A fitted model's guesses for real and hypothetical materials (not simulated directly):

When ordered Rb0.25K0.75TaO3 (C2/c) is calculated with ML-r²SCAN (remark: without LO-TO splitting), the highest optical phonon frequency at Γ is 917 cm⁻¹.
We ran ML-r²SCAN+rVV10 on La3AuGeS7 (R32) (remark: without LO-TO splitting) and found that its highest optical phonon frequency at Γ is 405 cm⁻¹.
We ran ML-r²SCAN on ZnAl2GeSe6 (Pmma) (remark: without LO-TO splitting) and found that its highest optical phonon frequency at Γ is 385 cm⁻¹.
We ran ML-r²SCANh on Sr15PtTi16O48 (I4mm) (remark: without LO-TO splitting) and found that its highest optical phonon frequency at Γ is 864 cm⁻¹.
We ran ML-r²SCAN on PtSiO4 (Fddd) (remark: without LO-TO splitting) and found that its highest optical phonon frequency at Γ is 1000 cm⁻¹.
When LiInAl2Se4 (I-42m) is calculated with ML-r²SCAN (remark: without LO-TO splitting), the highest optical phonon frequency at Γ is 420 cm⁻¹.
We ran ML-r²SCAN+rVV10 on Rb4Sr12Ca3TeSe16 (P21/m) (remark: without LO-TO splitting) and found that its highest optical phonon frequency at Γ is 205 cm⁻¹.
We ran ML-HSEsol on Sc3WO6 (R-3) (remark: without LO-TO splitting) and found that its highest optical phonon frequency at Γ is 709 cm⁻¹.
We ran ML-r²SCAN+U on CaMo2O4 (Pmmn) (remark: without LO-TO splitting) and found that its highest optical phonon frequency at Γ is 619 cm⁻¹.
We ran ML-r²SCAN+rVV10 on Sr4LiSb2F22 (P-3m1) (remark: without LO-TO splitting) and found that its highest optical phonon frequency at Γ is 657 cm⁻¹.
When Sc2SbSe (P-6m2) is calculated with ML-r²SCAN (remark: without LO-TO splitting), the highest optical phonon frequency at Γ is 248 cm⁻¹.
We ran ML-r²SCAN on TmLuCl6 (P1) (remark: without LO-TO splitting) and found that its highest optical phonon frequency at Γ is 307 cm⁻¹.
When CuMnRu4Se8 (F-43m) is calculated with ML-r²SCAN (remark: without LO-TO splitting), the highest optical phonon frequency at Γ is 272 cm⁻¹.
We ran ML-r²SCAN on Li2MnSnSe4 (I-4) (remark: without LO-TO splitting) and found that its highest optical phonon frequency at Γ is 329 cm⁻¹.
When RbGdSeS (R3m) is calculated with ML-HSEsol (remark: without LO-TO splitting), the highest optical phonon frequency at Γ is 238 cm⁻¹.
When Rb2LiAlF6 (Cm) is calculated with ML-r²SCAN+U (remark: without LO-TO splitting), the highest optical phonon frequency at Γ is 623 cm⁻¹.